Values estimated by a neural network for real and hypothetical materials (not simulated directly)

1. RbPtH4 (C2/c): ML-DFT-r2SCAN hole density of states mass 3.59 m_e